Machine-learning estimates, not calculations

estimated r²SCAN+rVV10 gives the ScAlN₂ (010) [wurtzite (10-10)]/GaF₃ (011̄2) interface a work of separation W_sep of 1.32 J/m^2.

estimated r²SCAN+rVV10 predicts that the PdCu₃ (110)/MoP₂ (010) interface has a work of separation W_sep of 2.57 J/m^2.

estimated r²SCAN+rVV10 predicts that I4/mmm ZrH2(101) on C2/m TaSb2(10-1) has a work of separation W_sep of 1.38 J/m^2.

estimated r²SCAN+rVV10 predicts that C2/c Y2SiO5(10-1) on P4/ncc Sr3SiO5(101) has a work of separation W_sep of 1.51 J/m^2.